{"compound": "GaCrP2S6", "space_group": "P2/c", "system": "(010) surface", "method": "ML-r2SCAN+rVV10", "direction-averaged surface stress (tensile positive) [N/m]": 0.09}
{"compound": "K4Ge2Si3O12", "space_group": "R-3c", "system": "(11-20) facet", "method": "ML-r2SCAN meta-GGA", "direction-averaged surface stress (tensile positive) [N/m]": 0.38}
{"compound": "Ag2RhAlO4", "space_group": "P-3m1", "system": "(10-10) facet", "method": "ML-r2SCAN meta-GGA", "direction-averaged surface stress (tensile positive) [N/m]": 1.33}
{"compound": "La2PdGe", "space_group": "P21/m", "system": "(11-2) facet", "method": "ML-r2SCAN meta-GGA", "direction-averaged surface stress (tensile positive) [N/m]": 1.01}
{"compound": "MgLa2C", "space_group": "P-3m1", "system": "(10-11) facet", "method": "ML-r2SCAN meta-GGA", "direction-averaged surface stress (tensile positive) [N/m]": 0.50}
{"compound": "Li3Ca3Ni4N4", "space_group": "Immm", "system": "(114) facet", "method": "ML-r2SCAN meta-GGA", "direction-averaged surface stress (tensile positive) [N/m]": 0.85}
{"compound": "CaRhBi", "space_group": "P4/nmm", "system": "(110) facet", "method": "ML-r2SCAN+rVV10", "direction-averaged surface stress (tensile positive) [N/m]": 0.91}
{"compound": "Ir2Al3", "space_group": "Immm", "system": "(011) surface", "method": "ML-r2SCAN meta-GGA", "direction-averaged surface stress (tensile positive) [N/m]": 1.77}
{"compound": "Ca3Zn3Sb4", "space_group": "I-43d", "system": "(110) facet", "method": "ML-r2SCAN meta-GGA", "direction-averaged surface stress (tensile positive) [N/m]": 0.56}
{"compound": "Al9In2GaN12", "space_group": "Cm", "system": "(010) facet", "method": "ML-r2SCAN meta-GGA", "direction-averaged surface stress (tensile positive) [N/m]": -0.76}
{"compound": "Sr2Al3Ir4", "space_group": "Cmc21", "system": "(010) facet", "method": "ML-r2SCAN meta-GGA", "direction-averaged surface stress (tensile positive) [N/m]": 1.39}
{"compound": "Ca12AlSi4Sb3", "space_group": "P63mc", "system": "(21-30) facet", "method": "ML-r2SCAN+rVV10", "direction-averaged surface stress (tensile positive) [N/m]": 0.25}
{"compound": "LaPdPtSc2", "space_group": "P4/nmm", "system": "(112) facet", "method": "ML-r2SCAN meta-GGA", "direction-averaged surface stress (tensile positive) [N/m]": 0.99}
{"compound": "Ta3Ga", "space_group": "Pm-3n", "system": "(211) facet", "method": "ML-r2SCAN meta-GGA", "direction-averaged surface stress (tensile positive) [N/m]": 2.39}
{"compound": "NbRu4P16", "space_group": "C2/c", "system": "(001) facet", "method": "ML-r2SCAN meta-GGA", "direction-averaged surface stress (tensile positive) [N/m]": 0.77}
{"compound": "ZnWN2", "space_group": "P63mc", "system": "(10-10) facet", "method": "ML-r2SCAN meta-GGA", "direction-averaged surface stress (tensile positive) [N/m]": 2.81}
{"compound": "YCrTaO6", "space_group": "P42nm", "system": "(100) facet", "method": "ML-r2SCAN meta-GGA", "direction-averaged surface stress (tensile positive) [N/m]": 0.82}
{"compound": "TiNb2AuN", "space_group": "P4/mmm", "system": "(001) surface", "method": "ML-r2SCAN meta-GGA", "direction-averaged surface stress (tensile positive) [N/m]": 2.61}
{"compound": "CaWO3", "space_group": "R-3", "system": "(21-34) facet", "method": "ML-r2SCAN+U", "direction-averaged surface stress (tensile positive) [N/m]": 0.37}
{"compound": "tau-boride Tm2Ni21B6", "system": "(331) facet", "method": "ML-r2SCAN meta-GGA", "direction-averaged surface stress (tensile positive) [N/m]": 2.26}
{"compound": "GdBiAl2O6", "space_group": "Imm2", "system": "(130) facet", "method": "ML-r2SCAN meta-GGA", "direction-averaged surface stress (tensile positive) [N/m]": 1.13}
{"compound": "Ru3Ge", "space_group": "Pm-3m", "system": "(110) surface", "method": "ML-r2SCAN meta-GGA", "direction-averaged surface stress (tensile positive) [N/m]": 2.50}
{"compound": "Sr3In", "space_group": "P63/mmc", "system": "(10-11) facet", "method": "ML-r2SCAN meta-GGA", "direction-averaged surface stress (tensile positive) [N/m]": 0.45}
{"compound": "Co3Te", "space_group": "P4/mmm", "system": "(110) facet", "method": "ML-r2SCAN meta-GGA", "direction-averaged surface stress (tensile positive) [N/m]": 0.49}